These calculated values have been blurred a little, so none is exact.

In this work, the metastable transition level above valence band (0/-1) for the Ca_Ga-Li_Ga associate in GaN (gallium nitride) (remark: the host may rearrange around Ca_Ga–Li_Ga(0)) at the approximate DFT-HSE06 level is 1.91 eV.
The metastable transition level above valence band (+1/0) for the Si_Ga-V_Ga associate in InGaZnO4 (IGZO) (P2/m, ordered alloy) (remark: the host may rearrange around Si_Ga–v_Ga(+1); Si_Ga–v_Ga can rearrange into a lower defect), according to approximate DFT-r2SCAN, is about 0.2 eV.
In the case of the C_O-Sc_Zr associate in monoclinic zirconia (P2_1/c), the metastable transition level above valence band (+2/+1) from approximate DFT-HSE06 is about 2.76 eV.
Estimated metastable transition level above valence band (+2/+1) for the B_Si-Si_Hf associate in hafnon (hafnium silicate) (remark: the host may rearrange around B_Si–Si_Hf(+2)) (approximate DFT-r2SCAN): -0.2 eV.
With exchange and correlation described by approximate DFT-r2SCAN, the metastable transition level above valence band (+1/0) for the Al_Zn-Cl_S associate in zinc-blende ZnS (F-43m) (remark: the host may rearrange around Al_Zn–Cl_S(0)) is about 2.52 eV.
Going by approximate PBE0, the metastable transition level above valence band (+6/+5) for a C_O center in rutile tin dioxide (P4_2/mnm) (remark: C_O(+6) may not be converged; the host may rearrange around C_O(+6)) should be about 1.9 eV.
Property: metastable transition level above valence band (+3/+2); system: the V_O-V_O associate in bixbyite indium oxide; approximate DFT-HSE06 value: 1.6 eV.
Next is Zr on La's site next to interstitial O in hexagonal La2O3 (P-3m1), where approximate DFT-HSE06 puts the metastable transition level above valence band (+1/0) at about 2.22 eV.
This section concerns Al on Hf's site next to Al on Hf's site in HfO2 (Pca21), whose metastable transition level above valence band (-1/-2) in approximate DFT-HSE06 is about 1.7 eV.
